Estimates for ideal, clean interfaces

Q: What does ML-r2SCAN+rVV10 give for ThGe(100)/CuAl(11-2)?
A: The separation work is 2.02 J/m².

Q: What does ML-r2SCAN+rVV10 give for Fe(110)/Ni2B(110)?
A: The separation work is 4.41 J/m².

Task: estimate the ML-r2SCAN+rVV10 result for Ti5Te4(100)/cubic C(110) (remark: this method failed a lab check: work of separation).
Answer: separation work 1.86 J/m²

Q: What does ML-r2SCAN+rVV10 give for I4/mcm Nb5Ge3(110) on P3121 GeO2(10-10) (remark: this method failed a lab check: work of separation)?
A: The separation work is 3.37 J/m².

Q: What does ML-r2SCAN+rVV10 give for Pm-3m MgPd(110) on P4/mmm FePt(001)?
A: The separation work is 3.1 J/m².

Q: What does ML-r2SCAN+rVV10 give for Ta(110)/Nb4O5(100)?
A: The separation work is 4.45 J/m².

Task: estimate the ML-r2SCAN+rVV10 result for YNi2(110)/TiNiSn(110) (remark: this method failed a lab check: work of separation).
Answer: separation work 3.44 J/m²

Task: estimate the ML-r2SCAN+rVV10 result for TlBr(110)/CuScO2(11-22).
Answer: separation work 1.05 J/m²

Q: What does ML-r2SCAN+rVV10 give for Zn(0001) on MoB2(01−12) (rhombohedral MoB2 structure) (remark: this method has passed no lab check, and failed one on pairs that react)?
A: The ideal work of separation (W_sep) is 2.53 J/m².

Task: estimate the ML-r2SCAN+rVV10 result for Al(111)/MnAs(10-11).
Answer: separation work 1.83 J/m²

Task: estimate the ML-r2SCAN+rVV10 result for SrMg(110)/ThSe2(100) (remark: this method failed a lab check: work of separation).
Answer: separation work 1.24 J/m²

Q: What does ML-r2SCAN+rVV10 give for Pbam Ru5Si3(100) on Pnnm CaCl2(010) (remark: this method failed a lab check: work of separation)?
A: The separation work is 0.78 J/m².